Surrogate-model predictions

* MgO in Fm-3m, Be on Mg's site next to Sr on Mg's site: ML-estimated HSE06 (remark: shallow levels aren't counted) transition level below conduction band (+2/+1) 6.53 eV